Estimates for ideal, clean interfaces

When P63mc CdSe(10-10) on I4/mmm Sr4P2O(101) is calculated with estimated r2SCAN+rVV10, the interfacial work of separation is 0.88 J/m2.

When a film of PtSi (100) on cubic GeTe (100) is calculated with estimated r2SCAN+rVV10 (remark: this method failed a lab check: work of separation), the interfacial work of separation is 1.34 J/m2.

When a film of Mo₃B₂ (201) on Nb₃Se₄ (10-10) is calculated with estimated r2SCAN+rVV10, the interfacial work of separation is 2.08 J/m2.

We ran estimated r2SCAN+rVV10 on a film of Cu (110) on TmIn₃ (110) and found that its interfacial work of separation is 2.55 J/m2.